| Compound | Space group | Case | Theory | Specific surface energy [J/m2] |
|---|---|---|---|---|
| W2CuAl5 | P4/mmm | (112)-oriented surface | ML-r2SCAN | 1.99 |
| Er2Sn2O7 | P2_1/c | (011)-oriented surface | ML-r2SCAN | 1.15 |